Estimated by a model fitted to DFT

* Mo (110) on a Ni₂B (112) substrate: ML-predicted r²SCAN+rVV10 (remark: this method has passed no lab check, and failed one on pairs that react) work of separation 4.9 J m-2
* Ag (111) on a CeO₂ (111) substrate: ML-predicted r²SCAN+rVV10 (remark: this method failed a lab check: a work of adhesion's change between two substrates) work of separation 0.9 J m-2
* cubic Sc₃InN (110) covered by B35 CoSn (0001): ML-predicted r²SCAN+rVV10 work of separation 2.7 J m-2
* tetragonal Mo₅Si₃ (100) covered by trigonal HfTe₂ (0001): ML-predicted r²SCAN+rVV10 work of separation 1 J m-2
* hexagonal MgTe (112̄0) covered by trigonal BaSb₂O₆ (101̄1): ML-predicted r²SCAN+rVV10 work of separation 0.8 J m-2
* tetragonal BaTiO₃ (100) covered by tetragonal WB (001): ML-predicted r²SCAN+rVV10 (remark: this method failed a lab check: work of separation) work of separation 1.7 J m-2
* C49 ZrSi₂ (001) covered by cubic Yb (100): ML-predicted r²SCAN+rVV10 work of separation 2.2 J m-2
* triclinic HfZrO₄ (001) [baddeleyite (001)] covered by D88 Ti₅Si₃ (101̄0): ML-predicted r²SCAN+rVV10 (remark: this method failed a lab check: work of separation) work of separation 2.6 J m-2
* Pd (001) on a Na₂O (111) substrate: ML-predicted r²SCAN+rVV10 (remark: this method failed a lab check: a work of adhesion's change between two substrates) work of separation 0.7 J m-2
* cubic NdB₆ (111) covered by cubic Pd₃Sn (111): ML-predicted r²SCAN+rVV10 work of separation 2.5 J m-2
* antifluorite Na₂O (111) covered by tetragonal VNi₃ (112): ML-predicted r²SCAN+rVV10 (remark: this method failed a lab check: work of separation) work of separation 0.7 J m-2
* hexagonal Ti (0001) covered by cubic RhSi (110): ML-predicted r²SCAN+rVV10 work of separation 4.2 J m-2
* cubic GaN (100) covered by tetragonal Ba₂PbO₄ (110): ML-predicted r²SCAN+rVV10 work of separation 2.6 J m-2
* lorándite TlAsS₂ (001) covered by hexagonal Nd (0001): ML-predicted r²SCAN+rVV10 (remark: this method failed a lab check: work of separation) work of separation 2.3 J m-2
* Ca(111) on C-ended W2C(110) (ζ-Fe2N structure): ML-predicted r²SCAN+rVV10 (remark: this method has passed no lab check, and failed one on pairs that react) work of separation 2.7 J m-2
* hexagonal YSi₂ (101̄1) covered by cubic BaNbO₃ (100): ML-predicted r²SCAN+rVV10 work of separation 1.2 J m-2